Within ML-r²SCAN+rVV10, a cubic RbF(100)/monoclinic As2Te3(001) stack (remark: this method failed a lab check) is found to have a W_sep of 0.18 J/m².